Surrogate-model predictions

| compound | space group | case | method | result |
|---|---|---|---|---|
| wurtzite GaN | - | F_{i}–Cu_{i} pair | ML-predicted HSE06 | complex binding energy for p-type limit, EF = Ev (isolated defects minus complex) -0.14 eV |
| theta-Al2O3 | C2/m | Ga on Al's site next to Sn on Al's site | ML-HSE06 | complex binding energy for neutral pair from neutral constituents (isolated defects minus complex) -0.01 eV |